Surrogate-model predictions

With ML-estimated HSE, we obtain for the Zr–P complex (Zr$_{\mathrm{Hf}}$–P$_{\mathrm{O}}$) in monoclinic HfO$_2$ a binding energy E$_b$ (positive means attraction) for P$_{\mathrm{O}}$′ + Zr$_{\mathrm{Hf}}^{×}$ -> (P$_{\mathrm{O}}$–Zr$_{\mathrm{Hf}}$)′ of 0.07 eV.